These notes report only estimates from a machine-learned model of what the named methods would give, not calculations or measurements. Some random noise has been added.

We report the ML-HSE06 pair binding energy (energy of the isolated neutral defects minus that of the neutral pair) for As on the O sublattice and Be occupying one Hf site in adjacent positions in the Hf0.5Zr0.5O2 in hafnia's polar orthorhombic form, with Hf and Zr in alternate (001) planes lattice as 3.6 eV.
For Sb substituting for Si at the plane of contact between TaV2 and Si(110) (remark: an idealized interface), the segregation energy per dopant atom expected from ML-r2SCAN is about -0.9 eV.
For interstitial Pd at the buried interface of amorphous PrYO3-covered Ge(001) (remark: an idealized interface; a learned potential made the glass), we find the ML-r2SCAN segregation energy (best interface site versus semiconductor bulk, negative values favour pile-up) to be -0.7 eV.
Modelling the first-neighbour pair formed by Al at a site normally held by Ge and Cd occupying one Ge site in Ge with ML-HSE06, one finds that the pair binding energy (neutral charge states, negative if unbound) is 0.73 eV.
Property: bulk-to-interface segregation energy; system: an interstitial W atom at the Sb (arsenic type)/Ge(110) interface (remark: an idealized interface); ML-r2SCAN value: -1.3 eV.
Note that the ML-r2SCAN+rVV10 relaxed work of separation (impurity left on the energetically preferred surface) for Au(001) on CoSi(110) (FeSi structure) with H at 8.6 atoms per nm² where the two meet (remark: this method has passed no lab check, and failed one on pairs that react) is 1.6 J/m2.
ML-HSE06 | a defect pair in fluorite CeO2 with the Hf interstitial next to the Ti_i defect | neutral complex binding energy | 0.3 eV
For B occupying one Si site located at the Si(001)/ZrOs (relaxed from COD 1523503) boundary (remark: an idealized interface), the interface segregation energy expected from ML-r2SCAN is about -1.2 eV.
This section concerns the Al interstitial at the plane of contact between ScPd3 (relaxed from COD 1523568) and Si(111) (remark: an idealized interface), whose segregation energy (dopant energy at the best interface site minus that inside the semiconductor) in ML-r2SCAN is -3.64 eV.
Note that the ML-r2SCAN relaxed work of separation (cost per unit area of detaching the film, with the impurity on the more favourable face) for Ru(0001) deposited over F at 0.46 monolayer coverage on HfO2(001) (baddeleyite structure) (remark: not checked against measurements) is 1.7 J/m².
When a layer of Al(001) on a substrate of HfC(110) (rock salt structure) with 4.4e14 atoms/cm² of P sandwiched between them (remark: this method has passed no lab check, and failed one on pairs that react) is treated with ML-r2SCAN+rVV10, the interfacial work of separation (both surfaces relaxed, impurity retained by the one that binds it more strongly) is 1.7 J/m².
ML-HSE06 | Br occupying one C site immediately neighbouring an extra F atom between lattice sites in 3C-SiC | binding energy (cost of moving the two defects far apart, all species neutral) | 2.6 eV
The ML-r2SCAN functional places the interface segregation energy (lowest-energy interface site minus semiconductor bulk site) for substitutional Sb located at the Si(001)/amorphous Ba0.8La0.2O1.1 boundary (remark: an idealized interface; a learned potential made the glass) at about -0.3 eV.
For the work of separation of Bi(0001) on Mo-ended SrMoO3(001) (cubic perovskite structure) with C impurities at 8.2e14 cm⁻² where the two meet (remark: this method has passed no lab check, and failed one on pairs that react), ML-r2SCAN+rVV10 yields about 0.77 J/m2.
The ML-r2SCAN number for the segregation energy (energy change on moving the dopant from inside the semiconductor to its most stable interface site) of substitutional Zn at the Si(111) face beneath a layer of Nb6C5 (relaxed from COD 1536531) (remark: an idealized interface) is -2.2 eV.
For the segregation energy (energy change on moving the dopant from inside the semiconductor to its most stable interface site) for Sb occupying one Si site at an interface site in the Cd/Si(001) stack (remark: an idealized interface), the ML-r2SCAN value is -1.59 eV.
